{"formula": "orthorhombic AlHf5Sc2", "sg": "Pbam", "xc": "ML-DFT-r2SCAN", "ε″ (interband, 0.5 eV)": 88}
{"formula": "orthorhombic Hf3S", "sg": "Cmcm", "xc": "ML-DFT-r2SCAN", "ε″ (interband, 0.5 eV)": 48}
{"formula": "monoclinic Sn2Sr2Ge", "sg": "C2/m", "xc": "ML-DFT-r2SCAN", "ε″ (interband, 0.5 eV)": 26}
{"formula": "monoclinic Mn4ZnGe8Ir3", "sg": "C2/m", "xc": "ML-DFT-r2SCAN", "ε″ (interband, 0.5 eV)": 48}
{"formula": "HfTaCu2Bi4", "sg": "P4mm", "xc": "ML-DFT-r2SCAN", "ε″ (interband, 0.5 eV)": 40}
{"formula": "hexagonal NRh6Ge6", "sg": "P6/mmm", "xc": "ML-DFT-r2SCAN", "ε″ (interband, 0.5 eV)": 36}
{"formula": "tetragonal CdMg2", "sg": "I4/mmm", "xc": "ML-DFT-r2SCAN", "ε″ (interband, 0.5 eV)": 49}
{"formula": "tetragonal ZnIrY2C", "sg": "P4/mmm", "xc": "ML-DFT-r2SCAN", "ε″ (interband, 0.5 eV)": 28}
{"formula": "Sr3In3Sn4Pt6Au2", "sg": "P1", "xc": "ML-DFT-r2SCAN", "ε″ (interband, 0.5 eV)": 82}
{"formula": "cubic RuWVGe", "sg": "F-43m", "xc": "ML-DFT-r2SCAN", "ε″ (interband, 0.5 eV)": 21}
{"formula": "hexagonal AuBiScCa5Li", "sg": "P6_3/mmc", "xc": "ML-DFT-r2SCAN", "ε″ (interband, 0.5 eV)": 50}
{"formula": "tetragonal Co2FeGaZrAs", "sg": "P4mm", "xc": "ML-DFT-r2SCAN", "ε″ (interband, 0.5 eV)": 52}
{"formula": "orthorhombic Sn3AlNa3", "sg": "Imm2", "xc": "ML-DFT-r2SCAN", "ε″ (interband, 0.5 eV)": 16}
{"formula": "tetragonal BiPd12Y3", "sg": "P4/mmm", "xc": "ML-DFT-r2SCAN", "ε″ (interband, 0.5 eV)": 42}
{"formula": "Sr2Au6BiP", "sg": "R-3m", "xc": "ML-DFT-r2SCAN", "ε″ (interband, 0.5 eV)": 46}
{"formula": "orthorhombic SnIn2AgBa", "sg": "Imm2", "xc": "ML-DFT-r2SCAN", "ε″ (interband, 0.5 eV)": 40}